Estimates, from a fitted model

For each compound: ML-estimated shear modulus [GPa]; ML-estimated formation enthalpy [eV/atom]; ML-estimated Debye temperature [kelvin]; ML-estimated thermal conductivity [W/(cm K)]; ML-estimated polycrystalline Young's modulus [GPa]
Nd₂Zn₃Cu₉As₇: 39.8 -0.44 269 0.079 103
HfC0.7736O0.1934: 175 -1.52 509 0.379 413
Co2.43Fe0.47Ca0.12Al1.9206Ga0.0594Ge3O12: 89 -2.20 618 0.0406 222
AsHg12Cl2BrO6: 13.0 -0.54 137 0.0059 35.1
HoP3O9: 33.3 -2.86 420 0.0263 80
Ca2.98Mg0.02Fe1.96Al0.04Si3O12: 89 -2.99 725 0.073 220
GeO (germanium monoxide): 32.5 -1.41 380 0.064 74
SrLi₂Mg₂Si₂: 33.8 -0.36 434 0.0225 76